{"compound": "monoclinic Mo₂ScNaO₈", "space_group": "C2/c", "method": "ML-r2SCAN meta-GGA", "remark": "without LO-TO splitting", "top zone-centre optical mode [cm⁻¹]": 938}